Properties predicted by machine learning for materials that may not exist (not simulated directly).

- PbB₂NH₈I₂Cl (P1): ML-DFT-r2SCAN cohesive energy 3.24 eV/atom
- HgZnTe₂ (I-42d), at 300 K: ML-DFT-r2SCAN lattice thermal diffusivity 0.83 mm²/s
- tetragonal Bi₂O₂Te (103) on top of trigonal HfS₂ (0001): ML-r2SCAN+rVV10 interface dipole -0.65 eV
- CdHgMoW₃Se₈ (Pnma): ML-r2SCAN+rVV10 electron mass (along c) 0.98 m_e
- TaV₃Mo₆ (P-1): ML-DFT-r2SCAN largest spin moment within a sphere 0.71 μB
- SrAlIr₃Rh₁₀ (P2₁3): ML-DFT-r2SCAN absorption of a small sphere in water (700 to 1350 nm) 2.27 μm²/μm³
- BaEuAs (Cmcm): ML-r2SCAN+rVV10 sunlight absorbed by an opaque piece 72.3 %
- Pr₂Pd₃Ge₅ (P2/m): ML-DFT-r2SCAN elastic constant (C66) 51.4 GPa